A (310)-oriented surface of K₂HgTe (potassium mercury telluride) [Fm-3m] was studied in ML-r2SCAN+rVV10, where its ionization potential equals 3.75 eV. A (111)-oriented surface of Mg₃Mn₂N₄ (magnesium manganese nitride) [Cmcm] was studied in ML-r2SCAN, where its ionization potential equals 3.59 eV. Within ML-r2SCAN+rVV10, the (130) surface of VO(OH) [Cmc21] is found to have an ionization potential of 4.24 eV. The (100) surface of Na2GeO3 [Cmc21] was studied in ML-r2SCAN+rVV10, where its ionization potential equals 5.09 eV. Within ML-r2SCAN+D4, the (11-20) surface of LiLa3SnS7 [P63] is found to have an ionization potential of 4.68 eV. The (001) surface of MoO2F2 [Cmcm] was studied in ML-r2SCAN+rVV10, where its ionization potential equals 9.29 eV. Within ML-r2SCAN, MgAl₂GeP₄ (106) [I-42m] is found to have an ionization potential of 5.65 eV. Within ML-r2SCAN, Cu₂LaBO₅ (103) [I4/mcm] is found to have an ionization potential of 5.07 eV. Within ML-r2SCAN, a (110)-oriented surface of LiInAl₄S₈ (lithium indium aluminum sulfide) [F-43m] is found to have an ionization potential of 6.24 eV. The (100) surface of Te3As3P [I213] was studied in ML-r2SCAN+rVV10, where its ionization potential equals 5.01 eV. Within ML-r2SCAN, the (101) surface of LiRhGeO4 [Imma] is found to have an ionization potential of 4.25 eV. Within ML-r2SCAN+rVV10, YMg₂O₅Cl (100) [P2₁/c] is found to have an ionization potential of 6.90 eV. Within ML-r2SCAN, a (001)-oriented surface of ZrTi₅O₁₂ (zirconium titanium oxide) [Cm] is found to have an ionization potential of 7.41 eV. Within ML-r2SCAN, Cs₅SiScAs₂ (101) [Pnma] is found to have an ionization potential of 1.65 eV. Within ML-r2SCAN+rVV10, a (20-1)-oriented surface of SrPb₂Sn₃Te₆ (strontium lead tin telluride) [C2/m] is found to have an ionization potential of 4.46 eV. Within ML-r2SCAN+rVV10, a (3-2-12)-oriented surface of Li₈CeSe₆ (lithium cerium selenide) [R-3] is found to have an ionization potential of 5.20 eV. Within ML-r2SCAN+rVV10, a (010)-oriented surface of RaZn₃O₄ (radium zinc oxide) [P2/c] is found to have an ionization potential of 4.68 eV. PClF₄ (101) [Cmcm] was studied in ML-r2SCAN+rVV10, where its ionization potential equals 8.74 eV. CoSb₂O₄ (100) [P4₂/mbc] was studied in ML-r2SCAN, where its ionization potential equals 5.32 eV. Within ML-r2SCAN+rVV10, the (001) surface of BaZrN2 [P4/nmm] is found to have an ionization potential of 2.27 eV. Rb₇Er₇Zn₈B₂Se₂₅ (110) [Cmcm] was studied in ML-r2SCAN (remark: 4f levels left out), where its ionization potential equals 4.77 eV. The (012) surface of SrPb2Se3 [Immm] was studied in ML-r2SCAN+rVV10, where its ionization potential equals 4.73 eV. A (11-20)-oriented surface of GaAl₂Sb₃ (gallium aluminum antimonide) [P3m1] was studied in ML-r2SCAN+rVV10, where its ionization potential equals 4.97 eV. Within ML-r2SCAN+rVV10, KVF₆·3H₂O (10-10) [P6₃mc] is found to have an ionization potential of 7.53 eV. silver tantalate (001) [C2/m] was studied in ML-r2SCAN, where its ionization potential equals 5.82 eV. Within ML-r2SCAN+rVV10, a (100)-oriented surface of Mg₄MnTe₅ (magnesium manganese telluride) [I-4] is found to have an ionization potential of 5.88 eV. Within ML-r2SCAN+rVV10, CuS₂I (001) [P2₁/c] is found to have an ionization potential of 5.48 eV. Cs₂SiTe₃ (131) [C2/m] was studied in ML-r2SCAN, where its ionization potential equals 4.19 eV. A (010)-oriented surface of KAgCdS₂ (potassium silver cadmium sulfide) [P2/c] was studied in ML-r2SCAN, where its ionization potential equals 5.01 eV. Within ML-r2SCAN, a (100)-oriented surface of MgTm₂Se₄ (magnesium thulium selenide) [P2/m] (remark: 4f levels left out) is found to have an ionization potential of 5.84 eV. Within ML-r2SCAN+rVV10, a (0001)-oriented surface of CaAl₂Se₄ (calcium aluminum selenide) [R-3m] is found to have an ionization potential of 5.24 eV. CrWSiO₈ (101) [C222₁] was studied in ML-r2SCAN, where its ionization potential equals 8.21 eV.